Task: estimate the ML-HSE result for RbHoHgSe3 (Cmcm) (remark: 4f levels left out).
Answer: estimated least direct gap 2.17 eV

Q: What does ML-r²SCAN give for Y2Tc5B2 (R-3m)?
A: The reflectance (633 nm) is 61.2 %.

Task: estimate the ML-r²SCAN + spin-orbit coupling result for Bi2OSe2 (C2/m).
Answer: valence spin splitting coefficient α 0.0000 eV Å

Task: estimate the ML-r²SCAN+rVV10 result for YBr3 (P-31m) (evaluated at temperature T = 300 K).
Answer: lattice thermal conductivity (c) 0.52 W/(m K)

Q: What does ML-r²SCAN give for Cu5Ge4Pd2Pt5 (Pbam)?
A: The density is 13.3 g/cm³.

Task: estimate the ML-r²SCAN with HSE06 band edges result for Cd on Zn's site in Zn8Cd2WS4O10 (Fmmm) (in the growth that favours it most) (remark: further charges may be stable).
Answer: formation energy with Fermi level at valence band top (charge 0) 0.31 eV

Q: What does ML-r²SCAN give for Ca3NiGa2 (Pnma)?
A: The Poisson ratio is 0.309.

Q: What does ML-r²SCAN+rVV10 give for ScB3S6 (P-31c)?
A: The estimated least direct gap with spin-orbit coupling is 1.80 eV.